{"compound": "cubic SnP(100) slab", "space_group": "Fm-3m, cubic", "method": "ML-RPBE", "energy of chlorine adsorption with the revised Perdew–Burke–Ernzerhof (RPBE) functional [eV]": -0.3}
{"compound": "tetragonal TaSi4Sn15Mo3(110) slab", "space_group": "I4mm, tetragonal", "method": "ML-RPBE", "energy of adsorption of OH (GGA-RPBE) [eV]": -0.6}
{"compound": "tetragonal Co2SiP2(103) slab", "space_group": "I4/mmm, tetragonal", "method": "an ML model of the study of adsorption in HSE06 (starting from r2SCAN's structures)", "HSE06-calculated hydrogen adsorption energy ΔE_H [eV]": -0.4}
{"compound": "cubic ordered ScAs0.75Sb0.25(110) slab", "space_group": "P-43m, cubic", "method": "an ML model of the study of adsorption in HSE06 (starting from r2SCAN+rVV10's structures)", "HSE06-calculated sulfur adsorption energy ΔE_S [eV]": -1.7}
{"compound": "triclinic BiAl4Ba7CsAs8(010) slab", "space_group": "P-1, triclinic", "method": "an ML model of the study of adsorption in HSE06+D4 (starting from r2SCAN+rVV10's structures)", "S adsorption energy (HSE06+D4) [eV]": -1.3}
{"compound": "ScTaNbO6", "space_group": "P42nm", "system": "(110) surface", "method": "ML-r²SCAN", "ΔE_H* (r2SCAN) [eV]": 0.1}
{"compound": "PuW3B2", "space_group": "P6/mmm", "system": "(0001) surface", "method": "ML-RPBE", "energy of adsorption of CO (GGA-RPBE) [eV]": -2.4}
{"compound": "tetragonal CoZr(001) slab", "space_group": "I4_1/amd, tetragonal", "method": "ML-BEEF-vdW, on RPBE's structures", "energy of adsorption Ead of oxygen at the BEEF-vdW level [eV]": -2.3}
{"compound": "Hg2Ge2NP3", "space_group": "C2", "system": "(201) surface", "method": "an ML model of the study of adsorption in HSE06 (starting from r2SCAN+rVV10's structures)", "HSE06-calculated sulfur adsorption energy ΔE_S [eV]": -0.5}
{"compound": "monoclinic ZnCuCrSiS4(120) slab", "space_group": "P2_1/c, monoclinic", "method": "an ML model of the study of adsorption in HSE06+D4 (starting from r2SCAN's structures)", "HSE06-D4 adsorption energy of CO [eV]": -0.9}
{"compound": "trigonal Bi4Pt3(10-12) slab", "space_group": "P-3m1, trigonal", "method": "an ML model of the study of adsorption in HSE06 (starting from r2SCAN's structures)", "HSE06-calculated oxygen adsorption energy ΔE_O [eV]": 1.6}
{"compound": "monoclinic VNb2C2(101) slab", "space_group": "C2/m, monoclinic", "method": "ML-RPBE", "energy of hydrogen adsorption with the revised Perdew–Burke–Ernzerhof (RPBE) functional [eV]": -0.7}
{"compound": "MnCr5In4", "space_group": "P4/mmm", "system": "(103) surface", "method": "ML-r²SCAN", "ΔE_C* (r2SCAN) [eV]": 2.0}
{"compound": "orthorhombic Mn3FeSi4(001) slab", "space_group": "Amm2, orthorhombic", "method": "an ML model of the study of adsorption in HSE06+D4 (starting from r2SCAN+rVV10's structures)", "S adsorption energy (HSE06+D4) [eV]": -1.7}
{"compound": "double perovskite ReYSr2O6(11-1) slab", "method": "an ML model of the study of adsorption in HSE06+D4 (starting from r2SCAN's structures)", "HSE06-D4 adsorption energy of CO [eV]": -1.6}
{"compound": "orthorhombic AuPd3La4(110) slab", "space_group": "Pmm2, orthorhombic", "method": "ML-RPBE", "energy of chlorine adsorption with the revised Perdew–Burke–Ernzerhof (RPBE) functional [eV]": -2.5}